Surrogate-model predictions (not first-principles results):

With ML-DFT-r2SCAN, we obtain for GaBeLiN2 (P21/c, no. 14) (remark: without LO-TO splitting) a highest zone-center phonon frequency of 855 cm-1. Calculations on RhTaO4 (C2/c) with ML-DFT-r2SCAN (remark: without LO-TO splitting) yield a highest zone-center phonon frequency of 803 cm-1. Calculations on MnNiCaF6 (P42nm, no. 102) with ML-r2SCAN+U (remark: without LO-TO splitting) yield a highest zone-center phonon frequency of 500 cm-1. With ML-DFT-r2SCAN, we obtain for RuK3O2 (P42/mnm, no. 136) (remark: without LO-TO splitting) a highest zone-center phonon frequency of 780 cm-1. With ML-HSEsol, we obtain for BaMgBi8Se6S10 (P212121) (remark: without LO-TO splitting) a highest zone-center phonon frequency of 363 cm-1. Calculations on PtMnBaO6 (P312, no. 149) with ML-DFT-r2SCAN (remark: without LO-TO splitting) yield a highest zone-center phonon frequency of 669 cm-1. Calculations on Ni3Mo2O11Te (C2/m, no. 12) with ML-r2SCAN+U (remark: without LO-TO splitting) yield a highest zone-center phonon frequency of 954 cm-1. Calculations on Ga6Sc5 (C2/m, no. 12) with ML-DFT-r2SCAN (remark: without LO-TO splitting) yield a highest zone-center phonon frequency of 258 cm-1.